Pt(001) bonded to MoN-ended MoN(11−20) (δ-MoN structure) by ML-r2SCAN+rVV10 (remark: this method failed a lab check) => W_sep 4.0 J/m^2
a-Al0.69Zr0.31O1.1N0.37 by ML-r2SCAN with HSE06's shift (remark: a learned potential made the glass; this method failed a lab check) => predicted E_g (Tauc) 4.1 eV